Approximate values from a learned model for possibly hypothetical materials (not simulated directly).

Calculations on the (011) surface of LaY4Fe2Co2As3 (space group Pmmm) with ML-RPBE yield an E_ad of N using RPBE of -1.39 eV. With an ML model of the study of adsorption in HSE06+D4 (starting from r²SCAN's structures), we obtain for the (10-1) surface of LiVMoTeO8 (space group P-1) an E_ads of NH3 (HSE06+D4) of -1.09 eV. Calculations on the (11-20) surface of Rb2CeTe3O12 (space group R-3m) with an ML model of the study of adsorption in HSE06 (starting from r²SCAN's structures) yield an E_ads(H) from HSE06 of -1.87 eV. With ML-r²SCAN, we obtain for the (01-15) facet of Sc5Ga2C3 (space group #166) a r²SCAN ΔE_ads(O) of -2.85 eV. Calculations on the (001) surface of LiTi3Se6 (space group I41/amd) with an ML model of the study of adsorption in HSE06 (starting from r²SCAN's structures) yield an E_ads(H) from HSE06 of 0.37 eV. With ML-RPBE, we obtain for the (100) facet of LuCoN2 (space group #38) a *CH3 adsorption energy ΔE from RPBE of 0.28 eV. With an ML model of the study of adsorption in HSE06 (starting from r²SCAN's structures), we obtain for the (001) surface of Al9Ag (space group Pmmm) an E_ads(S) from HSE06 of -1.48 eV. Calculations on the (100) facet of Ge3Se4 (space group #227) with ML-BEEF-vdW, on RPBE's structures yield a BEEF-vdW adsorption energy of CO of -0.12 eV.